Properties predicted by machine learning for possibly hypothetical materials:

Calculations on the (1 1 2) face of NaSrPbInSe4 (#74) with ML-r²SCAN yield an ionization energy of 4.77 eV.
Calculations on the (0001) face of SbV3O6 (#182) with ML-r²SCAN yield an ionization energy of 4.29 eV.
Calculations on the (0 1 1) face of K2NdCl5 (#62) with ML-r²SCAN (remark: 4f levels left out) yield an ionization energy of 6.83 eV.
With ML-r²SCAN, we obtain for the (10-2) surface of Ga2Er2B2TeO10 (P21/c) (remark: 4f levels left out) an ionization energy of 5.81 eV.
With ML-r2SCAN+rVV10, we obtain for the (100) surface of Y2SnSe4 (C2/m) an ionization energy of 4.96 eV.
Calculations on the (0001) face of InGa3Se5 (#156) with ML-r2SCAN+rVV10 yield an ionization energy of 5.14 eV.
With ML-r2SCAN+rVV10, we obtain for the (0 1 0) face of InGa2Sb3 (#9) an ionization energy of 4.69 eV.
Calculations on the (1 1 0) face of CN (#216) with ML-r²SCAN yield an ionization energy of 7.32 eV.
With ML-r2SCAN+rVV10, we obtain for the (10-1) surface of CsRbV2Cl12 (C2/c) an ionization energy of 7.51 eV.
Calculations on the (1 0 0) face of Ga4Te3 (#58) with ML-r2SCAN+rVV10 yield an ionization energy of 4.76 eV.
With ML-r2SCAN+rVV10, we obtain for the (11-24) face of RbNpCl6 (#163) an ionization energy of 7.23 eV.
Calculations on the (21-31) surface of SrSc7Ta7Ni15O45 (R3) with ML-r2SCAN+U+rVV10 yield an ionization energy of 5.68 eV.
Calculations on the (21-31) face of La3CoGaS7 (#173) with ML-r2SCAN+rVV10 yield an ionization energy of 5.22 eV.
With ML-r²SCAN, we obtain for the (1 1 1) face of Gd2Ti2O7 (#4) an ionization energy of 6.54 eV.
With ML-r²SCAN, we obtain for the (3 1 -2) face of Sr4ZnO5 (#12) an ionization energy of 3.78 eV.
With ML-r²SCAN, we obtain for the (1 0 0) face of LaCrGeO5 (#15) an ionization energy of 5.00 eV.